Neural-network predictions.

compound & symmetry & system & method & remark & result \\
\hline
LaSi on 4H-SiC(0001) & - & - & ML-r2SCAN with HSE06 band edges & this method failed a lab check & electron injection barrier 1.0 eV \\
CdF3 & P321 & - & ML-r2SCAN & without LO-TO splitting & ω$_{max}$(Γ) 517 cm^-1 \\
K3Pb6SBr17 & C2/c & (021) surface & ML-RPBE & - & E$_{ad}$ of H using RPBE 0.1 eV \\
O$_7$RuTi$_2$ & Cm, monoclinic & - & ML-r2SCAN+rVV10 & - & formation energy per atom -2.3 eV atom⁻¹ \\
INU & P4/nmm, tetragonal & - & ML-r2SCAN & - & K$_0$ 30 GPa \\
GeMo$_2$N$_4$Zr$_3$ & P6$_3$/mmc, hexagonal & (10$\bar{1}$2)-oriented surface & ML-PBEsol & - & workfunction 3.7 eV \\
a-Hf$_{13}$Ti$_{11.2}$La$_{10.9}$O$_{64.9}$ & - & - & ML-r2SCAN+rVV10 & a learned potential made the glass & mass density ρ$_m$ 6.7 g/cc \\
Mn2ZnSnS4 & I-42m & neutral Sn vacancy, Sn-rich & ML-r2SCAN & - & formation enthalpy 0.7 eV \\
C$_8$Ga$_5$Ta$_2$V$_2$ & Fmmm, orthorhombic & - & ML-r2SCAN & - & formation energy per atom -0.1 eV atom⁻¹ \\
AlIn$_2$P$_3$ & Imm2, orthorhombic & - & ML-r2SCAN & - & effective mass (holes) 0.5 mₑ \\
GeAsSe (2L) & - & - & ML-r2SCAN+rVV10 & this method failed a lab check & ideal work of separation 0.27 J/m^2 \\
Ti$_2$YZn$_9$ & R$\bar{3}$m, rhombohedral & - & ML-r2SCAN & - & ρ(300 K) 36 uOhm cm \\
AlCo$_2$LaO$_5$ & P3c1, trigonal & - & ML-r2SCAN+U & - & CBM effective mass 1.6 mₑ \\
F$_4$InSc & C2/c, monoclinic & O$_{\mathrm{F}}$ center & ML-r2SCAN with HSE06 band edges & further charges may be stable & trap level E$_t$ − E$_v$ (0/-1) 0.9 eV \\
Ba$_2$Se$_5$Sn$_2$Te$_9$Zr$_2$ & P$\bar{1}$, triclinic & - & ML-r2SCAN+rVV10 & without LO-TO splitting & ω$_{max}$(Γ) 242 cm^-1 \\
lithium(110) deposited on tantalum nitride (001) (rock salt type) & - & - & ML-r2SCAN+rVV10 & this method failed a lab check & work of separation W$_{sep}$ 1.8 J/m^2 \\
BaF$_4$H$_2$O$_2$Te & Pmn2$_1$, orthorhombic & - & ML-r2SCAN & - & ε(0) 10 \\
BaCa3Mg2N4 & Pbam & - & ML-HSE06, on the structure from B3LYP & - & optical dielectric constant ε$_∞$ calculated with HSE06 5.5 \\
RbCaF3 & Pnma & interstitial F & ML-r2SCAN with HSE06 band edges & further charges may be stable & trap level E$_t$ − E$_v$ (+1/0) 0.8 eV \\
AgAlS$_2$ & I$\bar{4}$2d, tetragonal & Gd$_{\mathrm{Ag}}$ center & ML-HSE06 & further charges may be stable; 4f levels left out & trap level E$_t$ − E$_v$ (0/-1) 3.1 eV \\
amorphous Si80Al20 oxide & - & - & ML-HSE06 & a learned potential made the glass & estimated energy gap including band tails 6.1 eV \\
crystalline TiReN2 on amorphous ZrO2 with 7 O/nm² between them & - & - & ML-r2SCAN & a learned potential made the glass & unrelaxed W$_{sep}$ 4.4 J/m^2 \\
F$_3$H$_2$La$_3$O$_5$Y$_2$ & P4/nmm, tetragonal & - & ML-r2SCAN & - & estimated band gap E$_g$ 3.6 eV \\
Ca$_8$HgO$_{40}$Sn$_{15}$ & P1, triclinic & - & ML-r2SCANh & - & estimated band gap E$_g$ 2.1 eV \\
Ga$_{0.5625}$In$_{0.4375}$As/gallium antimonide heterojunction on AlAs$_{0.25}$Sb$_{0.75}$(001) & - & - & ML-HSE06 + spin-orbit coupling & this method failed a lab check & VBO (In$_{0.4375}$Ga$_{0.5625}$As − GaSb) -0.5 eV \\
amorphous SiO$_2$/HfO$_2$ interface modified by an oxide layer of 50 at.% Be and 50 at.% V on a cation basis & - & - & ML-r2SCAN & a learned potential made the glass; this method failed a lab check; the HfO2 is largely crystalline & threshold voltage shift -0.01 V \\
VP4 on CdTe(001) & - & - & ML-r2SCAN with HSE06 band edges & this method failed a lab check & electron injection barrier 0.6 eV \\
CrSi2-type tantalum digermanide (10$\bar{1}$0) on cubic barium magnesium tungstate (110), lattice match 2 & - & - & ML-r2SCAN+rVV10 & this method failed a lab check & work of separation W$_{sep}$ 1.5 J/m^2 \\
SiO2 & P3221 & Sn on Si's site, in the growth that favours it most & ML-r2SCAN with HSE06 band edges & further charges may be stable & defect formation energy at mid-gap 1.6 eV \\
amorphous As63Al30La7 oxide & - & - & ML-r2SCAN & a learned potential made the glass & ΔE$_{form}$ -2.4 eV atom⁻¹ \\
InP$_{0.3125}$As$_{0.6875}$/Al$_{0.625}$In$_{0.375}$Sb heterojunction on GaSb(110) & - & - & ML-HSE06 + spin-orbit coupling & this method failed a lab check & CBO (In$_{0.375}$Al$_{0.625}$Sb − InAs$_{0.6875}$P$_{0.3125}$) 1.3 eV \\
BaTi$_{0.75}$Zr$_{0.25}$O$_3$/BaTi$_{0.75}$Hf$_{0.25}$O$_3$ heterojunction on LaSc$_{0.25}$In$_{0.75}$O$_3$(001) & - & - & an ML model of a dielectric-dependent hybrid + spin-orbit coupling & this method failed a lab check & VBO (BaZr$_{0.25}$Ti$_{0.75}$O$_3$ − BaHf$_{0.25}$Ti$_{0.75}$O$_3$) 0.0 eV \\